Machine-learning estimates, not calculations

Compound; Functional; Remark; Result
tetragonal LuVO4(110)/trigonal CaSb2O6(11-20) interface; ML-estimated r2SCAN+rVV10; -; interface separation energy 1.49 J m⁻²
Sb(0001) bonded to SrMoO4(112); ML-estimated r2SCAN+rVV10; this method failed a lab check: a work of adhesion's change between two substrates; work of interfacial separation per unit area 0.32 J m⁻²
hexagonal Mg(10-10)/tetragonal Hf2Si(211) interface; ML-estimated r2SCAN+rVV10; -; interface separation energy 2.15 J m⁻²
CsCl-type YbIn(100)/tetragonal BaZrN2(001) interface; ML-estimated r2SCAN+rVV10; this method failed a lab check: work of separation; interface separation energy 1.07 J m⁻²
P6222 TaGe2(10-11) on Cmcm ZrSi2(010); ML-estimated r2SCAN+rVV10; -; interface separation energy 3.16 J m⁻²
tetragonal Mo3B2(100)/monoclinic CoGe(100) interface; ML-estimated r2SCAN+rVV10; -; interface separation energy 4.19 J m⁻²
orthorhombic BaAg2(011)/trigonal Mg3Nb6O11(10-10) interface; ML-estimated r2SCAN+rVV10; this method failed a lab check: work of separation; interface separation energy 1.24 J m⁻²
Sc(0001) bonded to TaSi2(10−11); ML-estimated r2SCAN+rVV10; this method has passed no lab check, and failed one on pairs that react; work of interfacial separation per unit area 3.32 J m⁻²
I41/amd Sn(100) on P-6m2 WN(10-10); ML-estimated r2SCAN+rVV10; -; interface separation energy 0.8 J m⁻²
Cmcm TiSi2(010) on Fm-3m Co(110); ML-estimated r2SCAN+rVV10; -; interface separation energy 5.05 J m⁻²
monoclinic Cu2SiS3(010)/hexagonal InN(11-20) interface; ML-estimated r2SCAN+rVV10; -; interface separation energy 1.22 J m⁻²
fcc Rh(110)/orthorhombic RuB2(001) interface; ML-estimated r2SCAN+rVV10; -; interface separation energy 4.74 J m⁻²
cubic CaO(100)/hexagonal InN(10-10) interface; ML-estimated r2SCAN+rVV10; -; interface separation energy 1.07 J m⁻²
hexagonal Zr(0001)/monoclinic HfSe3(101) interface; ML-estimated r2SCAN+rVV10; this method failed a lab check: work of separation; interface separation energy 3.25 J m⁻²
cubic GaP(110)/monoclinic Gd3BiO3(20-1) interface; ML-estimated r2SCAN+rVV10; -; interface separation energy 1.48 J m⁻²
C2/m ZnV2O6(10-1) on R-3m NaN3(11-20); ML-estimated r2SCAN+rVV10; -; interface separation energy 0.53 J m⁻²